The numbers that follow are not calculations or measurements: all are machine-learned estimates of what the specified method would give. Some random noise has been added.

Estimated HSE06 complex binding energy (sum of the two neutral formation energies minus that of the neutral pair) for Mo on the Ge sublattice and S at an interstitial site in adjacent positions in the Ge (Fd-3m) lattice: 1.3 eV.
Turning to the defect in Si (Fd-3m) made by adding interstitial Pd to a monovacancy with one Mg substituted in its first shell (remark: all defects neutral), the estimated HSE06 interstitial trapping energy amounts to 3.28 eV.
[estimated HSE06] The binding energy (separated minus paired, all defects neutral) for a complex of Zr on the Si sublattice and one Co atom in an interstitial position at nearest-neighbour separation in SiGe (F-43m) is 1.4 eV.
In this work, the binding energy for a single Sn atom replacing Ge and the H-on-Si substitution on neighbouring sites in SiGe (F-43m) (remark: all defects neutral) at the estimated HSE06 level is 0.86 eV.
As for germanium containing interstitial Co attached to a complex of one vacancy and one Te on adjoining lattice sites, the interstitial binding energy (relative to the existing neutral cluster and a distant neutral interstitial, positive if bound) with estimated HSE06 comes out at 3.0 eV.
Going by estimated HSE06, the pairwise binding energy for the first-neighbour pair formed by Au at an interstitial site and one C atom in place of a host Si atom in silicon (remark: all defects neutral) should be 0.2 eV.
For the defect in Ge (Fd-3m) made by adding interstitial Au to a complex of one vacancy and three Si on adjoining lattice sites (remark: all defects neutral), the estimated HSE06 binding energy of the added interstitial is about 5.27 eV.
In this work, the pair dissociation energy (energy needed to split the neutral pair into isolated neutral defects) for Pd occupying one Si site immediately neighbouring an interstitial Al atom in SiGe at the estimated HSE06 level is 2.6 eV.
With the estimated HSE06 functional, the interstitial-to-cluster binding energy for germanium containing the Ni interstitial attached to a vacant site bordered by one Se in substitutional positions (remark: all defects neutral) works out to 2.8 eV.
Estimated HSE06 puts the interstitial binding energy (relative to the existing neutral cluster and a distant neutral interstitial, positive if bound) for one Zn atom in an interstitial position trapped by a single Zn3V defect in germanium at 2.9 eV.
